Estimates, from a fitted model

# ML-estimated bulk modulus K [GPa]
Ba$_{1.06}$Sr$_{0.94}$ZnO$_2$Cl$_2$ is 57
Zn$_{0.7}$Fe$_{0.3}$Se is 57
Al$_{1.002}$Co$_{0.0013}$Ni$_{0.0017}$HO$_2$ is 151
Mn$_{0.9}$Fe$_{0.1}$CoGe is 127
Co$_3$P is 196
Ni$_3$Dy$_3$Sb$_4$ is 95
LaNa$_2$KF$_6$ is 42.3
CoPdGe$_3$ is 131
Re$_2$BaO$_8$ (space group P31m, No. 157) is 27.1
TiHfOsC (space group P63/mmc) is 229
Ni5Ti4 is 158
FeCrDy$_2$O$_6$ is 186
CrGe$_{0.05}$Si$_{0.95}$Te$_3$ is 36.1
In$_3$PO$_3$ is 94
Mn$_3$BaTe$_4$ is 28.8
Pt$_2$Ce (space group P6/mmm, No. 191) is 149
RbIn(SiO3)2 is 84
FeMnSc$_2$S$_5$ is 71
AlZn$_2$ is 80
Cd$_3$YP is 65
Fe$_2$SiP$_2$O$_7$ is 96
Ce$_{0.05}$Tb$_{0.95}$Bi is 61
CoPrO2 (space group R-3m) is 121
FeNaGeO$_4$ is 79